Surrogate-model predictions

When Na(110) deposited on Mo-ended A15-structured Mo3Si(001) is calculated with ML-predicted r2SCAN+rVV10 (remark: this method has passed no lab check, and failed one on pairs that react), the interfacial work of separation is 1.34 J/m². We ran ML-predicted r2SCAN+rVV10 on Ru(10-11) [P63/mmc] on top of FeCo(110) [Pm-3m] and found that its interfacial work of separation is 5 J/m². We ran ML-predicted r2SCAN+rVV10 on Pt3Sn(111) deposited on rock salt-structured TaC(001) (remark: this method has passed no lab check, and failed one on pairs that react) and found that its interfacial work of separation is 2.52 J/m². We ran ML-predicted r2SCAN+rVV10 on Ag2F(10-10) [P-3m1] on top of LaAsTe(001) [Pnma] (remark: this method failed a lab check: work of separation) and found that its interfacial work of separation is 1.75 J/m². When I-42m V3S(110) on P63/mmc Sr(0001) is calculated with ML-predicted r2SCAN+rVV10, the interfacial work of separation is 1.64 J/m². When Ti2AlN(0001) [P63/mmc] on top of PaN(100) [Fm-3m] is calculated with ML-predicted r2SCAN+rVV10, the interfacial work of separation is 2.89 J/m². When TaIrTe4(001) [Pmn21] on top of Sr(0001) [P63/mmc] is calculated with ML-predicted r2SCAN+rVV10, the interfacial work of separation is 1.22 J/m². When SiSe2(100) [Ibam] on top of MgF2(100) [P42/mnm] is calculated with ML-predicted r2SCAN+rVV10, the interfacial work of separation is 0.16 J/m². We ran ML-predicted r2SCAN+rVV10 on BaAg5(10-10) [P6/mmm] on top of NbRu(101) [P4/mmm] and found that its interfacial work of separation is 2.68 J/m². When Pb(111) [Fm-3m] on top of BaAg2(011) [Imma] is calculated with ML-predicted r2SCAN+rVV10, the interfacial work of separation is 1.07 J/m². We ran ML-predicted r2SCAN+rVV10 on Pmc21 AlInN2(010) [wurtzite (10-10)] on Pbcn BiVO4(010) and found that its interfacial work of separation is 1.12 J/m². We ran ML-predicted r2SCAN+rVV10 on Cu3Au(100) [Pm-3m] on top of Al2O3(11-23) [R-3c] (remark: this method failed a lab check: work of separation) and found that its interfacial work of separation is 1.7 J/m². When Lu(0001) [P63/mmc] on top of HgIn(10-14) [R-3m] is calculated with ML-predicted r2SCAN+rVV10, the interfacial work of separation is 2.42 J/m². We ran ML-predicted r2SCAN+rVV10 on Pnma La2TiO5(100) on P-4m2 Ga2AsP(100) [zincblende (110)] and found that its interfacial work of separation is 1.66 J/m². When Sb2S3(100) [Pnma] on top of BeTe(110) [F-43m] is calculated with ML-predicted r2SCAN+rVV10, the interfacial work of separation is 0.33 J/m². We ran ML-predicted r2SCAN+rVV10 on Pd3Sn(111) [Pm-3m] on top of Ti2InN(0001) [P63/mmc] and found that its interfacial work of separation is 4.25 J/m². We ran ML-predicted r2SCAN+rVV10 on P63/mmc WB2(0001) on Fd-3m YNi2(111) and found that its interfacial work of separation is 4.59 J/m². When Fm-3m NdSe(100) on P63/mmc V2AlC(10-10) is calculated with ML-predicted r2SCAN+rVV10, the interfacial work of separation is 1.4 J/m². When P-3m1 SrMg2N2(0001) on P63/mmc Sc2O2S(0001) is calculated with ML-predicted r2SCAN+rVV10, the interfacial work of separation is 1.75 J/m². We ran ML-predicted r2SCAN+rVV10 on Fm-3m NbN(100) on P-3m1 Ge2Sb2Te5(0001) (remark: this method failed a lab check: work of separation) and found that its interfacial work of separation is 0.82 J/m². We ran ML-predicted r2SCAN+rVV10 on P-6m2 MoC(10-11) on Im-3m W(110) and found that its interfacial work of separation is 4.92 J/m². We ran ML-predicted r2SCAN+rVV10 on WB(001) [I41/amd] on top of Pd(111) [Fm-3m] and found that its interfacial work of separation is 4.4 J/m². When I4/m Ti4O5(001) on Im-3m Mo(100) is calculated with ML-predicted r2SCAN+rVV10, the interfacial work of separation is 3.42 J/m². We ran ML-predicted r2SCAN+rVV10 on I-42d CdSiAs2(101) on Pna21 ZnCl2(010) and found that its interfacial work of separation is 0.5 J/m². When TaSb2(20-1) [C2/m] on top of Cu2HgSiTe4(110) [I-42m] is calculated with ML-predicted r2SCAN+rVV10 (remark: this method failed a lab check: work of separation), the interfacial work of separation is 0.74 J/m². We ran ML-predicted r2SCAN+rVV10 on W(100) [Im-3m] on top of ZrTe3(10-1) [P21/m] and found that its interfacial work of separation is 2.87 J/m². When Ga(010) on TaN(001) (rock salt structure) is calculated with ML-predicted r2SCAN+rVV10 (remark: this method has passed no lab check, and failed one on pairs that react), the interfacial work of separation is 1.83 J/m². When TiTc(110) [Pm-3m] on top of V(100) [Im-3m] is calculated with ML-predicted r2SCAN+rVV10, the interfacial work of separation is 4.57 J/m². We ran ML-predicted r2SCAN+rVV10 on Fm-3m Ir2P(100) on Pnma SrRuO3(010) and found that its interfacial work of separation is 3.49 J/m². We ran ML-predicted r2SCAN+rVV10 on LaGa2(10-12) [P6/mmm] on top of BiSe2(100) [C2/m] (remark: this method failed a lab check: work of separation) and found that its interfacial work of separation is 2.47 J/m². We ran ML-predicted r2SCAN+rVV10 on BaSnO3(100) [Pm-3m] on top of PrN(100) [Fm-3m] and found that its interfacial work of separation is 1.71 J/m². We ran ML-predicted r2SCAN+rVV10 on TaGe2(10-10) [P6222] on top of SrWO4(112) [I41/a] (remark: this method failed a lab check: work of separation) and found that its interfacial work of separation is 1.12 J/m².